Estimates, from a fitted model

Columns: ML-estimated volume modulus [gigapascals]; ML-estimated volume per atom [Å³]
LiIn₀.₉Dy₀.₁Cr₄O₈ is 186 10.5
yttrium gallium silver selenide (Y₂Ga₃Ag₃Se₉) is 45.2 24
barium potassium fluoride (BaKF₃) is 40.1 20
Fe₃P₀.₁₄S₀.₈₆ is 138 12.5
Cr₄Mg₃Se₁₂Yb₂ is 66 23
lutetium nickel silicide (LuNi₈Si₃) is 186 12.1
Rb₂Eu₂NiSe₂O₂ is 40.7 24
Mg(LiO)2 is 105 8.8
scandium thulium oxide (ScTmO₃) is 176 12.1
Lu₀.₅Tb₀.₅ intermetallic is 43.9 30
monoclinic NaAg₃(RhO₃)₂ [C2/m, #12] is 108 12.9
Br₀.₆₆Cl₀.₃₄K is 16.6 34
K₄Sr₃Ge₃Pb₄O₁₅ is 46.8 17.5
LuHO₂ is 106 10.6
titanium iron oxide (Ti₀.₉₅Fe₁.₀₅O₃) is 170 10.4
calcium vanadium cobalt oxide (Ca₂VCoO₆) is 147 11.0